Estimates, from a fitted model

GdInCo2's ML-estimated shear modulus G is 47.4 GPa.